Surrogate-model predictions

Q: What does surrogate r2SCAN+rVV10 give for Al(001) bonded to Ta$_2$C(0001) (anti-CdI2 structure) (remark: this method has passed no lab check, and failed one on pairs that react)?
A: The work of separation is 4.4 J/m².

Task: estimate the surrogate r2SCAN+rVV10 result for Ru(0001) bonded to LiF(110) (rock salt structure) (remark: this method failed a lab check: a work of adhesion's change between two substrates).
Answer: work of separation 0.7 J/m²

Q: What does surrogate r2SCAN+rVV10 give for Fm-3m HfB12(100) on F-43m SiC(110) (remark: this method failed a lab check: work of separation)?
A: The work of separation is 3.8 J/m².

Q: What does surrogate r2SCAN+rVV10 give for TiAl(001) [P4/mmm] on a ZnTe(100) [F$\bar{4}$3m] substrate (remark: this method failed a lab check: work of separation)?
A: The work of separation is 2.3 J/m².

Q: What does surrogate r2SCAN+rVV10 give for BaAg$_2$(011) [Imma] on a NbN(100) [Fm$\bar{3}$m] substrate?
A: The work of separation is 1.1 J/m².

Task: estimate the surrogate r2SCAN+rVV10 result for Cu$_3$Au(111) bonded to ZrSi$_2$(001) (C49 structure) (remark: this method has passed no lab check, and failed one on pairs that react).
Answer: work of separation 2.7 J/m²

Task: estimate the surrogate r2SCAN+rVV10 result for TbHg(110) [Pm$\bar{3}$m] on a V$_3$Si(110) [Pm$\bar{3}$n] substrate.
Answer: work of separation 3.2 J/m²

Q: What does surrogate r2SCAN+rVV10 give for Fd-3m Si(110) on Fm-3m PbSe(110)?
A: The work of separation is 1.1 J/m².

Task: estimate the surrogate r2SCAN+rVV10 result for Sr(001) bonded to HfSi(111) (FeB structure) (remark: this method has passed no lab check, and failed one on pairs that react).
Answer: work of separation 1.5 J/m²

Q: What does surrogate r2SCAN+rVV10 give for CaTi$_2$O$_4$(021) [Cmcm] on a HoHg(110) [Pm$\bar{3}$m] substrate?
A: The work of separation is 2.8 J/m².

Q: What does surrogate r2SCAN+rVV10 give for Nb(111) [Im$\bar{3}$m] on a PrNbO$_4$(22$\bar{1}$) [C2/c] substrate (remark: this method failed a lab check: work of separation)?
A: The work of separation is 2.1 J/m².

Q: What does surrogate r2SCAN+rVV10 give for Im-3m Ta(111) on I4/mmm In(110)?
A: The work of separation is 3 J/m².

Task: estimate the surrogate r2SCAN+rVV10 result for CaZrO$_3$(010) [Pnma] on a ZrCl$_2$(0001) [R3m] substrate.
Answer: work of separation 0.3 J/m²

Task: estimate the surrogate r2SCAN+rVV10 result for I4/mmm NbPd3(101) on Im-3m Cs(100).
Answer: work of separation 1.4 J/m²

Q: What does surrogate r2SCAN+rVV10 give for Cmcm Zr3AlN(001) on R-3m B13C2(01-12)?
A: The work of separation is 4.1 J/m².

Q: What does surrogate r2SCAN+rVV10 give for CoSi$_2$(111) [Fm$\bar{3}$m] on a Sb(01$\bar{1}$5) [R$\bar{3}$m] substrate?
A: The work of separation is 1.2 J/m².

Task: estimate the surrogate r2SCAN+rVV10 result for Pd(100) [Fm$\bar{3}$m] on a Hf(0001) [P6$_3$/mmc] substrate.
Answer: work of separation 5.9 J/m²

Task: estimate the surrogate r2SCAN+rVV10 result for Au(111) [Fm$\bar{3}$m] on a NbAs$_2$(10$\bar{1}$) [C2/m] substrate.
Answer: work of separation 1.6 J/m²

Q: What does surrogate r2SCAN+rVV10 give for Immm V3B4(001) on Fd-3m SrPd2(100)?
A: The work of separation is 3.1 J/m².

Q: What does surrogate r2SCAN+rVV10 give for Ta$_4$AlC$_3$(0001) [P6$_3$/mmc] on a CaMoO$_4$(001) [I4$_1$/a] substrate (remark: this method failed a lab check: work of separation)?
A: The work of separation is 1.8 J/m².

Q: What does surrogate r2SCAN+rVV10 give for Pm-3n Mo3Si(100) on Fm-3m Ni(110)?
A: The work of separation is 4.9 J/m².

Task: estimate the surrogate r2SCAN+rVV10 result for LuIr$_2$(111) [Fd$\bar{3}$m] on a RuAl$_2$(001) [Fddd] substrate (remark: this method failed a lab check: work of separation).
Answer: work of separation 4.2 J/m²

Q: What does surrogate r2SCAN+rVV10 give for Fm-3m YH2(111) on Fm-3m Cs2PbCl6(111) (remark: this method failed a lab check: work of separation)?
A: The work of separation is 2.3 J/m².

Q: What does surrogate r2SCAN+rVV10 give for AuSn(10$\bar{1}$1) [P6$_3$/mmc] on a Co$_2$FeSi(110) [Fm$\bar{3}$m] substrate?
A: The work of separation is 2.4 J/m².